Estimated by a model fitted to DFT

CuCl (110) [F-43m] covered by Nb3Ge (110) [Pm-3n] by ML-r²SCAN+rVV10 (remark: this method failed a lab check: work of separation) → separation work 2.6 J/m²
P63/mmc Ru(10-10) on P63/mmc TiSe(10-10) by ML-r²SCAN+rVV10 → separation work 3.3 J/m²
HoHg (100) [Pm-3m] covered by YIr2 (100) [Fd-3m] by ML-r²SCAN+rVV10 → separation work 3.9 J/m²
ZrTe (10-10) [P-6m2] covered by NbRu (101) [P4/mmm] by ML-r²SCAN+rVV10 → separation work 2 J/m²
Al3Sc (111)–fluorite-structured SrF2 (110) interface by ML-r²SCAN+rVV10 (remark: this method failed a lab check: a work of adhesion's change between two substrates) → ideal work of separation (W_sep) 0.5 J/m²
Pnma IrSi(011) on P42/mnm MgF2(101) by ML-r²SCAN+rVV10 (remark: this method failed a lab check: work of separation) → separation work 0.6 J/m²
ZrB12 (100) [Fm-3m] covered by ZrMo2 (100) [Fd-3m] by ML-r²SCAN+rVV10 → separation work 6 J/m²
Au (111)–rutile-structured ZnF2 (110) interface by ML-r²SCAN+rVV10 (remark: this method failed a lab check: a work of adhesion's change between two substrates) → ideal work of separation (W_sep) 0.5 J/m²
LaZn (110) [Pm-3m] covered by TaN (10-11) [P-62m] by ML-r²SCAN+rVV10 → separation work 2.7 J/m²
LaSeF (10-10) [P63/mmc] covered by Mg3NF3 (100) [Pm-3m] by ML-r²SCAN+rVV10 → separation work 0.7 J/m²
F-43m ScNiSb(110) on P-4m2 Si3Ge(112) [diamond structure (110)] by ML-r²SCAN+rVV10 → separation work 2.1 J/m²
I41md TaAs(101) on Pm-3m LaMg(100) by ML-r²SCAN+rVV10 → separation work 2.8 J/m²